| Formula | Space group | Case | Functional | Remark | Result |
|---|---|---|---|---|---|
| Li5Zn6O12 | P1 | neutral oxygen-site vacancy (VO), O-rich | ML-r²SCAN+U | - | formation energy 0.0 eV |
| a-Si0.61Zr0.22Al0.17O1.277N0.426 | - | - | ML-r²SCAN+rVV10 | a learned potential made the glass | density 3.3 g/cm³ |
| Cs2Mo2O7 | P-1 | - | ML-HSE06 hybrid DFT | - | estimated band gap 5.4 eV |
| Y3InTe6 | Cmc21 | - | ML-r²SCAN+rVV10 | - | estimated band gap 1.1 eV |
| Ca2PdO3 | Immm | (110) surface, from the bulk band edges | ML-HSE06 hybrid DFT | - | ionization potential 5.1 eV |
| Mg3Ga2O4 | Pm | (12-3) surface | ML-r2SCAN meta-GGA | - | surface energy 0.9 J/m² |
| AlO2 | Fd-3m | - | ML-r²SCAN+U+rVV10 | - | formation energy -2.5 eV per atom |
| Ba2TiO4 | P21/m | - | ML-r2SCAN meta-GGA | - | static dielectric constant 13 |